Estimates, from a fitted model

Columns: ML-estimated band gap [electron-volts]; ML-estimated thermal conductivity [W/(m K)]; ML-estimated bulk modulus [GPa]; ML-estimated enthalpy of formation ΔH_f [eV/atom]; ML-estimated θ_D [K]
RbY(SO3)2, 5.79 1.76 34 -2.3 291
Na0.64K0.36AsSe2, 1.93 0.89 18 -0.62 175
Li0.12Ag0.88InSe2, 1.36 0.75 44 -0.51 170
Sr2Sm2Ag2Ge3S12, 2.33 0.62 53 -1.3 270
Mn3Zn0.92Co1.08O8, 1.40 3.80 150 -1.8 493
La3FeCuSe7, 1.01 1.10 56 -1.6 218
RbNiI3, 1.48 0.67 16 -0.9 121
AlP0.7As0.3, 2.23 27.4 80 -0.76 474
SmCd4B3O10, 3.72 2.12 120 -2.3 368
Cs0.6Rb0.4As4O6Cl (P6/mmm, No. 191), 3.84 1.88 23 -1.5 233
Fe0.68Ni0.32Se, 0.60 2.30 54 -0.39 235
RbNdS1.96Se0.04, 3.55 2.10 43 -2.1 258
Li2.7Na0.3SrMnN3, 1.16 3.18 73 -0.70 484
Cd0.1Ga0.8Sb0.9Te0.2, 0.69 3.26 54 -0.23 234
Bi2O1.67S1.33, 1.24 1.30 74 -0.9 212
ordered Cs0.4Rb0.6I, 5.71 0.88 11 -1.8 113